Surrogate-model predictions

Calculations on Ta occupying one Hf site as a nearest neighbour of the P-on-Hf substitution in monoclinic HfO2 with ML-HSE06 yield a charge-conserving binding energy for P_Hf(-1) + Ta_Hf(-1) → P_Hf–Ta_Hf(-2) of 0.59 eV.
With ML-HSE06, we obtain for a single Te atom replacing O next to a single Ti atom replacing Al in α-Al2O3 (remark: shallow levels aren't counted) a +4/+3 ionization level above the VBM of 0.29 eV.
With surrogate HSE06, we obtain for Nb at a Zr site paired with a N atom at an interstitial site in monoclinic ZrO2 (remark: shallow levels aren't counted) a E_C − ε(+4/+3) of 4.01 eV.
Calculations on substitutional As on the C site with one Cu atom in an interstitial position as its nearest neighbour in 4H-SiC with surrogate HSE06 yield a binding energy (positive if they attract) (Fermi level at the conduction band's bottom) of 0.76 eV.
With surrogate HSE06, we obtain for Li on Ga's site next to Sn on Ga's site in α-GaN a E_B (neutral) of 3.23 eV.